Machine-learning estimates, not calculations

With ML-r2SCAN+rVV10, we obtain for a Pm-3m NdCd (100)/P-4m2 Ga2AsP (112) [zincblende (110)] junction (remark: this method failed a lab check: work of separation) a separation work of 2.22 J m-2.
With ML-r2SCAN+rVV10, we obtain for a C2/m TaSb2 (001)/Pm-3m TiTc (110) junction a separation work of 4.13 J m-2.